compound, symmetry, case, functional, remark, (0/-) level relative to the valence band maximum [eV]
PtSeO3, C2/m, interstitial O, ML-r2SCAN+rVV10 with HSE06 band edges, further charges may be stable, 1.03
AgZn2InTe4, "I-42m, No. 121", arsenic incorporated on the tellurium sublattice, ML-r2SCAN+rVV10 with HSE06 band edges, further charges may be stable, 0.13
Sc2O2S, P-3m1, O vacancy, ML-r2SCAN with HSE06 band edges, further charges may be stable, 3.20
AlSiO3, "P-31m, No. 162", nitrogen incorporated on the oxygen sublattice, ML-HSE, further charges may be stable, 2.24
samarium trifluoride, "R-3c, No. 167", oxygen incorporated on the fluorine sublattice, ML-HSE, further charges may be stable; 4f levels left out, 4.37
K3HoSb2, P-3m1, Ho vacancy, ML-r2SCAN with HSE06 band edges, further charges may be stable; 4f levels left out, 0.29
Ho2TeO6, P321, N on Te's site, ML-HSE, further charges may be stable; 4f levels left out, 2.08
hafnium fluoride, "P21/c, No. 14", aluminum incorporated on the hafnium sublattice, ML-r2SCAN with HSE06 band edges, further charges may be stable, 2.65
Ge2SeS, "Pmc21, No. 26", aluminum incorporated on the germanium sublattice, ML-HSE, further charges may be stable, 0.93
NaZn4As3, "R-3m, No. 166", sodium vacancy, ML-r2SCAN with HSE06 band edges, further charges may be stable, 0.02
Ag7TaS6, "Pc, No. 7", titanium incorporated on the tantalum sublattice, ML-DD-RSH-CAM, further charges may be stable, 0.15
BiI3, R-3, Pb on Bi's site, ML-r2SCAN+rVV10 with HSE06 band edges, further charges may be stable, 0.73
trizinc diborate, "Pnnm, No. 58", strontium incorporated on the zinc sublattice, ML-r²SCAN, further charges may be stable, 4.82
Mg12Al2Cu3GeAs3S14, "C2, No. 5", magnesium vacancy, ML-r2SCAN+rVV10 with HSE06 band edges, further charges may be stable, 0.64
Sr3Al2As4, "C2/c, No. 15", magnesium incorporated on the aluminum sublattice, ML-HSE, further charges may be stable, 0.02
Cd(HF)(AsF6)2, "P21/c, No. 14", indium incorporated on the cadmium sublattice, ML-r2SCAN with HSE06 band edges, further charges may be stable, 5.89
InGaP2, P-4m2, Pt on Ga's site, ML-HSE, further charges may be stable, 0.78
Sr4MoO6, "R-3c, No. 167", molybdenum interstitial, ML-HSE, further charges may be stable, 1.90
Cu2SiSeS2, "Imm2, No. 44", copper vacancy, ML-r2SCAN with HSE06 band edges, further charges may be stable, 0.05
LaAuO3, "P21/c, No. 14", lithium incorporated on the lanthanum sublattice, ML-DD-RSH-CAM, further charges may be stable, 1.31
yttrium cyanamide, "R-3c, No. 167", manganese incorporated on the yttrium sublattice, ML-HSE, further charges may be stable, 1.51
HoSbO4, "P21/c, No. 14", tin incorporated on the antimony sublattice, ML-DD-RSH-CAM, further charges may be stable; 4f levels left out, 1.97
Be5PdTe6, "P42/mmc, No. 131", palladium-on-tellurium antisite defect, ML-HSE, further charges may be stable, 0.88
LaCu2AlS4, I222, La vacancy, ML-r2SCAN+rVV10 with HSE06 band edges, further charges may be stable, 0.00